At the ML-DFT-r2SCAN level, a-Ta0.52Si0.42Ti0.06O2.26 (remark: a learned potential made the glass) shows a formation energy of -2.93 eV/atom.
At the ML-DFT-HSE06 level, a-Al0.63Mg0.23Sc0.14O1.385 (remark: a learned potential made the glass) shows an estimated gap with tail states of 5.12 eV.
According to ML-DFT-r2SCAN, a-SiAlMgTiOxNy (Si:Al:Mg:Ti = 42:27:24:7, O:N = 91:9) (remark: a learned potential made the glass) has a formation energy of -2.81 eV/atom.
At the ML-r²SCANh level, C7H11NO8Sr (space group P4mm) shows an estimated band gap of 5.14 eV.
At the ML-r²SCAN+rVV10 level, Cs3Sr3As2P (space group P-62m) shows a mean electron mass of 0.28 m_e.
At the ML-DFT-r2SCAN level, Zr5MoZn4 (space group P4/mmm) shows a bulk modulus of 117 GPa.
At the ML-r²SCAN+rVV10 level, a-Si0.39Na0.32La0.29O1.375 (remark: a learned potential made the glass) shows a formation energy of -3.10 eV/atom.
At the ML-r²SCAN with HSE06 band edges level, the In vacancy in BaIn2O4 (space group Pnma) (growth conditions most conducive to defect formation) (remark: further charges may be stable) shows a formation energy with Fermi level in mid gap of 3.91 eV.